Estimated by a model fitted to DFT

crystal	space group	system	theory	result
α-Al2O3	R-3c	Fe_i defect and a vacancy left by a missing O atom side by side	surrogate HSE06	binding energy for v_O(+2) + Fe_i(+1) → v_O–Fe_i(+3) 0.04 eV
bulk 2H-WS2	-	S vacancy directly beside a single Mg atom replacing W	ML-predicted HSE06	reaction energy gain for Mg_W(-1) + v_S(0) → Mg_W–v_S(-1) 1.09 eV
rutile TiO2	P42/mnm	one H atom in an interstitial position directly beside a single C interstitial	ML-predicted HSE06	fixed-charge binding energy (q = +1) 0.58 eV
ZnTe	F-43m	one C atom in place of a host Zn atom next to an extra Be atom between lattice sites	ML-predicted HSE06	binding energy with the Fermi level at the conduction band's bottom 1.54 eV